Please note that all values here are machine-learned estimates of the indicated method's results, not actual calculations or measurements. Some random noise has been added.

We consider the In(101)/fluorite-type NiSi2(110) interface after the addition of F at a coverage of 0.90 ML (remark: not checked against measurements), for which the ML-predicted r2SCAN relaxed work of separation (cost per unit area of detaching the film, with the impurity on the more favourable face) is 0.67 J/m².
Density functional theory with ML-predicted r2SCAN puts the work of separation (relaxed separated slabs minus the joined interface, per unit area, with the impurity on its preferred side) for the interface between Cu(111) and TiSi-ended Ti5Si3(0001) (Mn5Si3 structure) containing B at 0.11 monolayer coverage (remark: not checked against measurements) at about 2.8 J/m².
With ML-predicted r2SCAN+rVV10, the relaxed interfacial work of separation for Cu(111) on MoO2(100) (tugarinovite structure) with Cl at a dose of 8.5e14 cm^-2 trapped beneath the film (remark: this method has passed no lab check, and failed one on pairs that react) is 0.99 J/m2.
Our ML-predicted r2SCAN+rVV10 estimate of the film-substrate work of separation (including relaxation, with the impurity remaining on the surface where it is more stable) for Rh(111) bonded to rutile-type IrO2(101) with C impurities at 1.1e15 cm⁻² in between (remark: this method has passed no lab check, and failed one on pairs that react) is 3.08 J/m².
For a system consisting of the CuAu(101)/YB6(111) (calcium hexaboride structure) interface with O at a coverage of 0.72 ML (remark: not checked against measurements), the ML-predicted r2SCAN relaxed work of separation is about 0.01 J/m².
For an overlayer of TiN(001) on B-ended MgB2(0001) (aluminium diboride structure) with B at 3.1 atoms per nm² at the buried interface (remark: not checked against measurements), ML-predicted r2SCAN gives the work of separation as 1.5 J/m².
For V(110) in contact with rock salt-type HfC(110) across an interface containing B at an areal density of 6.6 nm^-2 (remark: not checked against measurements), the relaxed film-substrate work of separation at the ML-predicted r2SCAN level of theory is 4.94 J/m².
The relaxed work of separation for W(110) on quartz-type SiO2(0001) with 3.6 atoms/nm² of Cr trapped beneath the film (remark: this method failed a lab check: a work of adhesion's change between two substrates), according to ML-predicted r2SCAN+rVV10, is 0.4 J/m².
The ML-predicted r2SCAN+rVV10 result for the relaxed work of separation (cost per unit area of detaching the film, with the impurity on the more favourable face) of Cd(0001) deposited over 8.7 H atoms per square nanometre on SnO(001) (litharge structure) (remark: this method failed a lab check: a work of adhesion's change between two substrates) is about 0.4 J/m2.
